CuLa2Pd in #11 / ML-r2SCAN / B0: 59 GPa
Ru4H3BIn12O12 in Cm / ML-r2SCAN+rVV10 / ΔHf: -1.3 eV/atom
non-crystalline Ga7O85Si8 / an ML model of a learned potential / density ρ: 3.1 g/cm^3
Ag16Rh15LaSe16S16 in C2, (20-3) surface / ML-r2SCAN / specific surface energy: 0.7 J/m2
BaNiO3 in #194, barium-site lanthanum / ML-r2SCAN with HSE06 band edges (remark: further charges may be stable) / donor level (+1/0) above Ev: 2.4 eV
Al10BaCo6IrTi2 in #62 / ML-r2SCAN / plasma frequency: 2.2 eV
Ni(111) on NaCl(110) (rock salt structure) / ML-r2SCAN+rVV10 with HSE06 band edges / n-SBH: 2.5 eV
Ni5Ga3 on InGaP2(001) / ML-r2SCAN / interface energy: 0.7 J/m2
As2O7V in #15 / ML-r2SCAN+U / ΔHf: -1.7 eV/atom
ZrMoIr2 in I-4m2 / ML-r2SCAN / ΔHf: -0.6 eV/atom
non-crystalline Si0.87In0.13O1.935 / ML-r2SCAN with HSE06's shift (remark: a learned potential made the glass; this method failed a lab check) / estimated Tauc gap: 5.2 eV
Na2O7Os in #4, (100) surface / ML-r2SCAN / specific surface energy: 0.2 J/m2